| Compound | Functional | Remark | Result |
|---|---|---|---|
| InAs–In0.125Al0.75Ga0.125As0.5Sb0.5 heterointerface, strained to InP (001) | ML-HSE06+SOC | this method failed a lab check | VBO (InAs relative to In0.125Al0.75Ga0.125As0.5Sb0.5) 0.02 eV |
| In0.3125Al0.6875As0.9375Sb0.0625–Ge heterointerface, strained to AlAs (001) | ML-HSE06+SOC | this method failed a lab check | VBO (In0.3125Al0.6875As0.9375Sb0.0625 relative to Ge) -0.71 eV |
| ZnTe–In0.875Al0.125P heterointerface, strained to InP (001) | ML-HSE06+SOC | this method failed a lab check | VBO (ZnTe relative to In0.875Al0.125P) 0.59 eV |
| InAs–GaAs heterointerface, strained to GaSb (110) | ML-HSE06+SOC | this method failed a lab check | VBO (InAs relative to GaAs) -0.27 eV |
| In0.75Al0.25As0.3125P0.125Sb0.5625/Zn0.3125Mg0.6875Te on ZnTe(110) | ML-HSE06+SOC | this method failed a lab check | VBO (In0.75Al0.25As0.3125P0.125Sb0.5625 relative to Zn0.3125Mg0.6875Te) 0.89 eV |
| Si0.71875Ge0.25Sn0.03125–Si0.875Sn0.125 heterointerface, strained to Si0.75Ge0.25 (110) | ML-HSE06+SOC | this method failed a lab check | VBO (Si0.71875Ge0.25Sn0.03125 relative to Si0.875Sn0.125) -0.13 eV |
| GaAs0.1875Sb0.8125–AlAs heterointerface, strained to GaSb (110) | ML-HSE06+SOC | this method failed a lab check | VBO (GaAs0.1875Sb0.8125 relative to AlAs) 0.84 eV |
| Hg0.25Cd0.75Se–In0.5Al0.5As heterointerface, strained to GaSb (110) | ML-HSE06+SOC | this method failed a lab check | VBO (Hg0.25Cd0.75Se relative to In0.5Al0.5As) -0.49 eV |